Predictions of a model fitted to DFT (not simulated directly)

ML-r2SCAN run on SiO₂/HfO₂ (amorphous, oxide dipole layer with Dy/Ra = 50/50, Dy + Ra dose: 3.6×10¹⁴ atoms/cm²) (remark: a learned potential made the glass; this method failed a lab check; the HfO2 is largely crystalline) finished: threshold shift = -0.767 V